| formula | space group | case | theory | remark | result |
|---|---|---|---|---|---|
| LiSbSe2 | Pna21 | (110) surface | ML-r2SCAN | - | surface energy 0.20 J/m2 |
| Ir(111)/Ti₂N(101) (anti-rutile structure) | - | - | ML-r²SCAN+rVV10 | this method failed a lab check | work of separation 4.34 J/m² |
| Ag16AlB15S32 | I-4 | (100) surface | ML-r2SCAN | - | surface energy 0.42 J/m2 |
| Zn₂CuSr₂ | #12 | (001) surface | ML-r2SCAN | - | work function 2.57 eV |
| GaCa₄BH₂N₄ | #2 | Ca diffusion via vacancies, ion charge: 3, path: the easiest | ML-r²SCAN on a learned potential's paths | - | migration barrier 1.12 eV |
| monolayer HfSe₂ in contact with Ti(0001) | - | - | ML-r²SCAN+rVV10 with HSE06 band edges | this method failed a lab check | electron barrier 0.32 eV |
| amorphous SiO₂–HfO₂ dielectric stack incorporating a layer of C–Ta–O with cation fractions of 50% C and 50% Ta | - | - | ML-r2SCAN | a learned potential made the glass; this method failed a lab check; the HfO2 is largely crystalline | threshold shift -0.405 V |
| CaGaCP₃O₁₂ | #161 | - | ML-r²SCAN+U | - | energy of formation -2.40 eV/atom |